A fitted model's guesses for materials that may not exist (not first-principles results)

Calculations on amorphous Ge16As4Se20S60 with ML-r2SCAN+D3 (remark: a learned potential made the glass) yield an energy of formation (E_form) of -0.08 eV per atom.

Calculations on amorphous (SiO2)0.876(Sc2O3)0.096(Al2O3)0.028 with ML-DFT-HSE06 (remark: a learned potential made the glass) yield an estimated band gap including tail states of 5.79 eV.

With ML-DFT-r2SCAN, we obtain for the LiCaSb(100) surface (F-43m, cubic) a surface energy σ of 0.65 J m-2.

Calculations on the Pt3Sn(111)–1L PdS2 interface with ML-r2SCAN+rVV10 yield an unrelaxed W_sep of 1.09 J m-2.

Calculations on ScAu on SiGe(001) with ML-DFT-r2SCAN yield an interfacial energy σ of 0.27 J m-2.

Calculations on a substitutional N impurity at the O site in Ag2Au3Sc5O10 (Cmcm, orthorhombic) with an ML model of the study of a defect (r2SCAN, against HSE06's band edges, with one trapped carrier's self-interaction removed) (remark: further charges may be stable) yield a ΔEf of the defect at midgap under optimal growth conditions for its formation of 4.17 eV.

With ML-r2SCAN+rVV10, we obtain for cubic CdTe(110) on cubic SrF2(111) (remark: this method failed a lab check) a separation work of 0.28 J m-2.

With ML-r2SCAN+U+rVV10, we obtain for AgBiMnCl6 (P-31c, trigonal) an estimated energy band gap of 3.13 eV.

With ML-r2SCAN with HSE06 band edges, we obtain for a substitutional Pr impurity at the Ga site in CaGa2O4 (Pna21, orthorhombic) (in the growth that favours it most) (remark: further charges may be stable) a formation energy with the Fermi level at midgap of 1.44 eV.

Calculations on a Se vacancy in In3AsSe6 (Cm, monoclinic) (in the growth that favours it most) with ML-r2SCAN+rVV10 with HSE06 band edges (remark: further charges may be stable) yield a formation energy with the Fermi level at midgap of 0.84 eV.

Calculations on Ba4Bi20Te18Pt15Au3 (P1, triclinic) with ML-DFT-r2SCAN yield a bulk modulus of 68 GPa.

Calculations on perovskite LaZrO2N with ML-DFT-r2SCAN yield a bulk modulus of 178 GPa.

With ML-DFT-r2SCAN, we obtain for the AlSbO4(110) surface (Pbcn, orthorhombic) (from the bulk band edges) an ionization potential (IP) of 8.22 eV.

With ML-DFT-r2SCAN, we obtain for ZnTaO3F (C2/m, monoclinic) (at 300 K) a monoisotopic lattice thermal conductivity of 4.4 W/(m·K).

With ML-DFT-HSE06, we obtain for Ba5Sc2Zr2O11F2 (I4/mmm, tetragonal) an estimated energy band gap of 4.57 eV.

Calculations on Sc2RuPdGa4 (Pm, monoclinic) with ML-DFT-HSE06 yield an estimated energy band gap of 0.00 eV.

Calculations on the AuIn2(111)–1L TiS3 interface with ML-r2SCAN+rVV10 yield an unrelaxed W_sep of 0.55 J m-2.

Calculations on trigonal AlPO4(10-10) on rhombohedral Bi2Te2Se(0001) with ML-r2SCAN+rVV10 (remark: this method failed a lab check) yield a separation work of 0.15 J m-2.

With ML-DFT-r2SCAN, we obtain for the Li2Nb2TeO9(11-20) surface (R3c, rhombohedral) an ionization potential (IP) of 7.88 eV.

Calculations on Pt(111) bonded to MgO(110) with ML-r2SCAN+rVV10 with HSE06 band edges yield an electron Schottky barrier of 3.63 eV.

With ML-r2SCAN+rVV10, we obtain for the Ag2GeSeO2(100) surface (Imm2, orthorhombic) an ionization potential (IP) of 5.85 eV.

Calculations on ScB2N2 (Pbam, orthorhombic) with ML-DFT-r2SCAN yield a formation energy per atom of -1.24 eV per atom.

With ML-r2SCAN+rVV10, we obtain for ordered Mg0.5Zn0.5Se (Pmn21, orthorhombic) an isotopically pure average lattice thermal conductivity at 300 K (r2SCAN, BTE) of 13.1 W/(m·K).

With ML-r2SCAN+rVV10, we obtain for amorphous Si13As22Se65 (remark: a learned potential made the glass) a mass density of 3.92 g/cm3.

With ML-DFT-r2SCAN, we obtain for the Zr4ZnB7(0001) surface (P6/mmm, hexagonal) a surface energy σ of 2.21 J m-2.

Calculations on Na5Ta3Nb6O15F20 (P-3m1, trigonal) with ML-r2SCAN+rVV10 yield an isotopically pure average lattice thermal conductivity at 300 K (r2SCAN, BTE) of 1.59 W/(m·K).

With ML-DFT-r2SCAN, we obtain for the ordered Sr0.75Ca0.25S(0001) surface (R-3c, rhombohedral) an ionization potential (IP) of 4.83 eV.

Calculations on As2O3(SO4)2 (R32) with ML-r2SCAN+rVV10 yield a formation energy per atom of -1.17 eV per atom.

With ML-DFT-r2SCAN, we obtain for ordered Cs0.5Na0.5PO3 (R-3, rhombohedral) a shear modulus G of 16.2 GPa.

With ML-r2SCAN with HSE06 band edges, we obtain for antisite B on the C sublattice in Al3BC (P63/mmc, hexagonal) (in the growth that favours it most) (remark: further charges may be stable) a formation energy with the Fermi level at midgap of 0.27 eV.

Calculations on the CaInSn2Rh6(113) surface (P4/mmm, tetragonal) with ML-DFT-r2SCAN yield a WF of 4.15 eV.

With ML-r2SCAN+rVV10, we obtain for tetragonal Cu2WS4(001) on tetragonal KN3(001) (remark: this method failed a lab check) a separation work of 0.22 J m-2.